Estimates from a network trained on simulations for known or invented materials (not simulated directly):

1. NaPd2Te3 [R3m]: ML-r2SCAN modulus of rigidity 12 GPa